Estimates, from a fitted model

Columns: ML-estimated lattice constant a [Angstrom]; ML-estimated polycrystalline Young's modulus [GPa]; ML-estimated Debye temperature Θ_D [kelvin]; ML-estimated heat of formation [eV atom⁻¹]; ML-estimated thermal conductivity [W/(m K)]
Im-3 Ga21Li13Ni6 is 7.98, 95, 343, -0.36, 48.5
Be₂CsNa₂Cl₇ (P-42₁m, tetragonal) is 8.74, 20.2, 209, -2.00, 0.80
Co₂NdAs₂ (P4/nmm, tetragonal) is 4.042, 151, 323, -0.79, 12.1
NiMoCoAl₃ (Pm-3m, cubic) is 4.138, 220, 475, -0.48, 22.6
SnIrHf (P-62m, hexagonal) is 7.30, 185, 246, -0.83, 8.6
La₀.₄Yb₁.₆C₃.₀₂₅ (I-43d, cubic) is 7.70, 122, 331, -0.36, 3.59
F-43m Gd4PbNi is 10.27, 62, 177, -0.49, 2.22
Sn₂CdCs₂O₆ (R-3m, rhombohedral) is 7.07, 82, 267, -1.81, 1.92